Surrogate-model predictions

1. ThTe(110)/GdScO3(100) stack: estimated r²SCAN+rVV10 (remark: this method failed a lab check: work of separation) work of separation (WoS) 1.88 J/m2